Machine-learning estimates, not calculations

ML-estimated r2SCAN+rVV10 run on cubic NiMnSb(100)/ε-Cu15Si4(100) junction finished: work per unit area to separate the interface into two free surfaces = 2.88 J/m2
ML-estimated r2SCAN+rVV10 run on bcc Nb(111)/cubic BaMoO3(100) junction finished: work per unit area to separate the interface into two free surfaces = 3.48 J/m2
ML-estimated r2SCAN+rVV10 run on hexagonal MgTe(10-10)/orthorhombic Sr3GeO(010) junction finished: work per unit area to separate the interface into two free surfaces = 1.17 J/m2
ML-estimated r2SCAN+rVV10 run on Cmcm TiSi2(001) on Fm-3m PbS(110) (remark: this method failed a lab check: work of separation) finished: work per unit area to separate the interface into two free surfaces = 0.93 J/m2